* MgCr2F8 (P21/c), at T = 300 K: ML-r²SCAN+U lattice thermal conductivity without isotope scattering 4.5 W/(m K)
* LaMg2(111) (Fd-3m) contact on ZnAs2(010) (P21/c): ML-r²SCAN+rVV10 with HSE06 band edges (remark: this method failed a lab check) barrier height ΦBn 0.35 eV
* Al8Zn16Mo3Ir6 (Immm): ML-r2SCAN meta-GGA incompressibility 160 GPa
* K(110)/scheelite-type HfGeO4(112) interface: ML-r²SCAN+rVV10 with HSE06 band edges barrier height ΦBn 2.13 eV
* Li3Tl(NO3)4 (R32): ML-HSE06 hybrid DFT predicted E_gap 4.62 eV
* InAs/Al0.75Ga0.25As0.625P0.375, (001) orientation, at the in-plane lattice constant of In0.75Al0.25As: ML-HSE06 with spin–orbit coupling (remark: this method failed a lab check) conduction band offset of the second layer with respect to the first layer 0.69 eV
* PrYAs2O8 (I-4m2): ML-r2SCAN meta-GGA mh* 3.4 m_e
* SrIn2SnS6 (C2/c): ML-r²SCAN+rVV10 mh* 1.30 m_e
* bcc Ta, Sr in dilute solid solution: ML-r2SCAN meta-GGA solution enthalpy referenced to the pure solute element 4.22 eV
* Nb, Pt in dilute solid solution: ML-r2SCAN meta-GGA solution enthalpy referenced to the pure solute element -1.91 eV
* amorphous Hf56Al44 oxynitride with 25% N: ML-r²SCAN with HSE06's shift (remark: a learned potential made the glass; this method failed a lab check) predicted Tauc gap 4.08 eV
* SbF5 (I4/m), (130) surface: ML-r²SCAN+rVV10 γ_surf 0.18 J m-2
* Ba12ZrInAg9 (P4/mmm): ML-r2SCAN meta-GGA predicted E_gap 0.00 eV
* HfGa2 in contact with Si(100), with Au segregated at the interface: ML-r²SCAN with HSE06 band edges (remark: this method failed a lab check) barrier height ΦBn 0.37 eV
* CuCdSi3As5 (P1), neutral vacant Cu site, Cu-rich regime: ML-r²SCAN+rVV10 E_f 0.63 eV
* amorphous aluminum silicon oxynitride (Al0.92Si0.08O0.903N0.425): ML-r²SCAN+rVV10 (remark: a learned potential made the glass) density (d) 3.10 g/cm3
* crystalline Ir3Ta on top of amorphous ZrO2, with 7 O/nm² at the interface: ML-r2SCAN meta-GGA (remark: a learned potential made the glass) work of adhesion Wad for rigid separation 3.40 J m-2
* RbLiP2O6 (Fdd2): ML-r2SCAN meta-GGA static dielectric constant ε0 5.36
* MgHg3S4 (P-43m), Er atom occupying a Hg lattice site: ML-DD-RSH-CAM (remark: further charges may be stable; 4f levels left out) transition level ε(0/+) measured from the VBM 1.72 eV
* Pt(111)/rock salt-type HfC(001) interface: ML-r²SCAN+rVV10 (remark: this method failed a lab check) interfacial cleavage energy 3.48 J m-2
* Ca2Nb2O7 (110) (C2/m), from the bulk band edges: ML-HSE06 hybrid DFT ionization potential (IP) 8.24 eV
* a-Hf0.65Zr0.24Ta0.11O2.06: ML-r²SCAN+rVV10 (remark: a learned potential made the glass) Young's modulus E 142 GPa
* EuSi2 on c-BN(001): ML-r2SCAN meta-GGA specific interfacial energy 3.30 J m-2
* Zr2FeB (Fm-3m): ML-r2SCAN meta-GGA predicted E_gap 0.00 eV